Machine-learning estimates, not calculations

I-42d ZnSnP2(101) on I41/a SrMoO4(101) was studied in ML-predicted r2SCAN+rVV10, where its work of separation equals 0.5 J/m².

hexagonal WB₂(0001) on a cubic HfO₂(111) substrate was studied in ML-predicted r2SCAN+rVV10 (remark: this method failed a lab check: work of separation), where its work of separation equals 1.9 J/m².

γ′-Cu₃Al(100) on a trigonal HfSe₂(0001) substrate was studied in ML-predicted r2SCAN+rVV10 (remark: this method failed a lab check: work of separation), where its work of separation equals 0.5 J/m².

Im-3m Na(110) on Pm-3m TmIn3(100) was studied in ML-predicted r2SCAN+rVV10, where its work of separation equals 1.1 J/m².